Machine-learning estimates (not calculations):

| formula | space group | functional | remark | result |
|---|---|---|---|---|
| Ba8InPt2Rh | No. 10 | ML-r²SCAN | - | E_coh (SOC) 3.28 eV per atom |
| orthorhombic CrSBr(001)/rhombohedral Bi2Se3(0001) interface | - | ML-r2SCAN+rVV10 | - | shortest nearest-neighbor distance across the interface 3.67 angstrom |
| Ca2CdCe2In | No. 10 | ML-r²SCAN | probably metallic, and in good metals electrons carry most of the heat | minimal lattice thermal conductivity (k_min) 0.424 W/m·K |
| La9O17 | No. 2 | ML-r2SCAN+U | - | electron effective mass m_n* (density of states) 6.5 m₀ |
| amorphous Se0.59Zr0.34Te0.07 | - | ML-r2SCAN+rVV10 | a learned potential made the glass | average CN 4.6 |
| Li2NiO2 | No. 71 | ML-r²SCAN | - | elastic stiffness C44 35.8 GPa |
| O4PbZr | No. 18 | ML-r²SCAN | - | maximum shear piezoelectric charge constant 2.69 pC/N |
| CaCsF9Sc2 | No. 2 | ML-HSE06 | - | predicted energy gap including spin-orbit interaction 8.62 eV |